Estimates, from a fitted model

# ML-estimated φ [electronvolts]; ML-estimated Debye temperature [K]; ML-estimated melting point [kelvin]
Sc16.42Si3.9P0.1: 3.31 399 1766
La₀.₄₅Pr₀.₅₅B₅.₈₇: 2.63 742 2906
Ge₂Ir: 4.77 255 1406
Li₂KBeF₆: 5.41 364 772
Rh₀.₉Pd₀.₁: 5.08 440 2009
Ti3Te4: 4.54 234 1497
La₀.₅₉Sr₀.₄₁B₆: 2.59 829 2790
ZrGeTe₃ (No. 62): 4.99 185 1187